## MgTi4Nb6Mo3Ru2 (P3m1)
ML-DFT (r2SCAN) results
incompressibility: 174 GPa

## Ti2Ag2Al (I4/mmm)
ML-DFT (r2SCAN) results
incompressibility: 114 GPa